ML-r2SCAN predicts that Cu2V2W2Zn [I4/mmm] has a ρ(300 K) of 25.3 μΩ cm.
ML-r2SCAN gives the La-Sc-Hg-Rh compound La$_3$Sc$_3$Hg$_3$Rh$_8$ [Cmmm] a ρ(300 K) of 28.6 μΩ cm.
ML-r2SCAN predicts that Cr10In3Fe5Ge4 [Cmcm] has a ρ(300 K) of 118 μΩ cm.
ML-PBEsol predicts that the Nd-Rh-Al compound Nd$_2$Rh$_2$Al [Cmce] has a ρ(300 K) of 96 μΩ cm.